Estimated by a model fitted to DFT

{"formula": "I4/mcm Mo5Si3(101)/Pmmm KAuO2(011)", "xc": "ML-predicted r²SCAN+rVV10", "remark": "this method failed a lab check: work of separation", "ideal work of separation (W_sep) [J/m^2]": 2.79}
{"formula": "P6/mmm YSi2(10-11)/P6/mmm YB2(10-10)", "xc": "ML-predicted r²SCAN+rVV10", "ideal work of separation (W_sep) [J/m^2]": 3.45}
{"formula": "I41/a CaWO4(101)/C2/c LaNbO4(110)", "xc": "ML-predicted r²SCAN+rVV10", "ideal work of separation (W_sep) [J/m^2]": 2.1}
{"formula": "Pnma Cr3C(001)/Fm-3m CaF2(111)", "xc": "ML-predicted r²SCAN+rVV10", "remark": "this method failed a lab check: work of separation", "ideal work of separation (W_sep) [J/m^2]": 0.79}
{"formula": "Pa-3 SrN2O6(100)/Fm-3m MgSe(100)", "xc": "ML-predicted r²SCAN+rVV10", "ideal work of separation (W_sep) [J/m^2]": 0.37}
{"formula": "Pnma HfSi(210)/P63mc ZnO(10-10)", "xc": "ML-predicted r²SCAN+rVV10", "remark": "this method failed a lab check: work of separation", "ideal work of separation (W_sep) [J/m^2]": 1.94}
{"formula": "Fm-3m HfC(100)/Fm-3m Na2O(111)", "xc": "ML-predicted r²SCAN+rVV10", "remark": "this method failed a lab check: work of separation", "ideal work of separation (W_sep) [J/m^2]": 0.6}
{"formula": "Im-3m Mo(100)/P-3m1 BaMg2P2(10-11)", "xc": "ML-predicted r²SCAN+rVV10", "remark": "this method failed a lab check: work of separation", "ideal work of separation (W_sep) [J/m^2]": 1.65}
{"formula": "P63/mmc CuAlO2(11-20) on P21 HfZrO4(10-2) [ferroelectric hafnia (210)]", "xc": "ML-predicted r²SCAN+rVV10", "ideal work of separation (W_sep) [J/m^2]": 2.05}
{"formula": "CuAu(101)/zircon-type HfSiO4(101) stack", "xc": "ML-predicted r²SCAN+rVV10", "remark": "this method failed a lab check: a work of adhesion's change between two substrates", "separation work [J/m^2]": 0.99}
{"formula": "P212121 BaGeO3(001)/I4/mcm KInTe2(211)", "xc": "ML-predicted r²SCAN+rVV10", "ideal work of separation (W_sep) [J/m^2]": 0.61}
{"formula": "P41212 SiO2(001) on P42/mnm MnF2(100)", "xc": "ML-predicted r²SCAN+rVV10", "ideal work of separation (W_sep) [J/m^2]": 1.61}
{"formula": "Pa-3 MgTe2(110) on P21/m ZrS3(001)", "xc": "ML-predicted r²SCAN+rVV10", "ideal work of separation (W_sep) [J/m^2]": 0.21}
{"formula": "P63/mmc PtSb(10-10)/P4/mmm FeNi(101)", "xc": "ML-predicted r²SCAN+rVV10", "ideal work of separation (W_sep) [J/m^2]": 2.33}
{"formula": "Fm-3m TiC(100)/I4/mcm RbN3(001)", "xc": "ML-predicted r²SCAN+rVV10", "remark": "this method failed a lab check: work of separation", "ideal work of separation (W_sep) [J/m^2]": 1.12}
{"formula": "Pm-3m BaMoO3(110)/P21/m TaSe3(001)", "xc": "ML-predicted r²SCAN+rVV10", "ideal work of separation (W_sep) [J/m^2]": 0.81}
{"formula": "I4/mmm In(001)/P6/mmm CoSn(10-10)", "xc": "ML-predicted r²SCAN+rVV10", "ideal work of separation (W_sep) [J/m^2]": 2.05}
{"formula": "Fm-3m Cs2SnCl6(110) on Pm-3m SrZrO3(110)", "xc": "ML-predicted r²SCAN+rVV10", "ideal work of separation (W_sep) [J/m^2]": 0.33}
{"formula": "Pm-3m SrTl(111)/Pm-3m YPt3(111)", "xc": "ML-predicted r²SCAN+rVV10", "ideal work of separation (W_sep) [J/m^2]": 2.72}
{"formula": "Pm-3n V3Si(110)/R-3m KLaTe2(10-14)", "xc": "ML-predicted r²SCAN+rVV10", "remark": "this method failed a lab check: work of separation", "ideal work of separation (W_sep) [J/m^2]": 1.34}
{"formula": "Pa-3 SrN2O6(100)/I41/amd TiO2(112)", "xc": "ML-predicted r²SCAN+rVV10", "ideal work of separation (W_sep) [J/m^2]": 0.4}
{"formula": "Pm-3m Ti3AlN(100) on I4/mmm SnF4(001)", "xc": "ML-predicted r²SCAN+rVV10", "remark": "this method failed a lab check: work of separation", "ideal work of separation (W_sep) [J/m^2]": 4.1}
{"formula": "I4/mcm Mo2B(101)/Fm-3m InTe(100)", "xc": "ML-predicted r²SCAN+rVV10", "ideal work of separation (W_sep) [J/m^2]": 2.13}
{"formula": "Fm-3m Co2FeAl(111)/P63/mmc AuSn(10-10)", "xc": "ML-predicted r²SCAN+rVV10", "ideal work of separation (W_sep) [J/m^2]": 2.81}
{"formula": "Fm-3m NaCl(110)/Fd-3m CoAl2O4(100)", "xc": "ML-predicted r²SCAN+rVV10", "ideal work of separation (W_sep) [J/m^2]": 1}
{"formula": "P63/mmc Mg(0001)/R-3m Pt2Te3(0001)", "xc": "ML-predicted r²SCAN+rVV10", "ideal work of separation (W_sep) [J/m^2]": 0.73}
{"formula": "P63/mmc Hf(10-10)/Pnma Ni2Ge(001)", "xc": "ML-predicted r²SCAN+rVV10", "ideal work of separation (W_sep) [J/m^2]": 4.64}
{"formula": "Fm-3m RaF2(111) on P-3m1 SnSe2(0001)", "xc": "ML-predicted r²SCAN+rVV10", "ideal work of separation (W_sep) [J/m^2]": 1.06}
{"formula": "Fm-3m Al(100)/R-3m GaGeTe(0001)", "xc": "ML-predicted r²SCAN+rVV10", "remark": "this method failed a lab check: work of separation", "ideal work of separation (W_sep) [J/m^2]": 0.26}
{"formula": "P6/mmm TiB2(10-12)/Fm-3m TiC(100)", "xc": "ML-predicted r²SCAN+rVV10", "ideal work of separation (W_sep) [J/m^2]": 4.2}
{"formula": "F-43m CuI(110)/Pnma LaYO3(110)", "xc": "ML-predicted r²SCAN+rVV10", "ideal work of separation (W_sep) [J/m^2]": 0.53}
{"formula": "Pmc21 ScAlN2(110) [wurtzite (10-10)]/Fm-3m CaO(100)", "xc": "ML-predicted r²SCAN+rVV10", "ideal work of separation (W_sep) [J/m^2]": 1.48}